Machine-learning estimates (not first-principles results).

[ML-r2SCAN+rVV10 shifted to the HSE06 gap] C26H24Br2AlN4O8 (No. 2): direct absorption edge (α = 1 μm⁻¹) = 2.97 eV